These calculated values have been blurred a little, so none is exact

{"formula": "wurtzite GaN", "case": "As on the N sublattice and one Be atom in place of a host Ga atom side by side", "xc": "approximate HSE06", "remark": "As_N–Be_Ga can rearrange into a lower defect", "binding energy (positive if they attract) (between neutral defects) [eV]": 2.19}